Estimated by a model fitted to DFT

orthorhombic platinum digermanide (110)/bcc chromium(110) stack by estimated r2SCAN+rVV10 -> W_sep 2.9 J/m^2
cubic PdCu3(100)/scheelite calcium tungstate (001) stack by estimated r2SCAN+rVV10 (remark: this method failed a lab check: work of separation) -> W_sep 0.9 J/m^2
hexagonal cadmium(10-10)/orthorhombic titanium digermanide (111) stack by estimated r2SCAN+rVV10 -> W_sep 1.1 J/m^2
P-3m1 Ni2In3(01-11) on Pm-3m NbIr3(110) by estimated r2SCAN+rVV10 -> W_sep 3.6 J/m^2
fcc cobalt(100)/orthorhombic SrSn(010) stack by estimated r2SCAN+rVV10 -> W_sep 1.7 J/m^2
tetragonal yttrium tetraboride (001)/titanium disilicide (010) (Cmcm) stack by estimated r2SCAN+rVV10 -> W_sep 3.8 J/m^2
tetragonal tantalum phosphide (001)/hexagonal hafnium diboride (11-20) stack by estimated r2SCAN+rVV10 -> W_sep 5.4 J/m^2
tetragonal titanium trialuminide (001)/cubic titanium nitride (100) stack by estimated r2SCAN+rVV10 -> W_sep 2.1 J/m^2
cubic zirconium carbide (100)/tetragonal Nb21S8(100) stack by estimated r2SCAN+rVV10 -> W_sep 2.9 J/m^2
bcc tungsten(111)/tetragonal CoPt(101) stack by estimated r2SCAN+rVV10 -> W_sep 4.8 J/m^2
aluminum(111) coating on yttrium fluoride (010) by estimated r2SCAN+rVV10 (remark: this method failed a lab check: a work of adhesion's change between two substrates) -> W_sep 0.3 J/m^2
orthorhombic scandium monosilicide (001)/fcc platinum(110) stack by estimated r2SCAN+rVV10 -> W_sep 5 J/m^2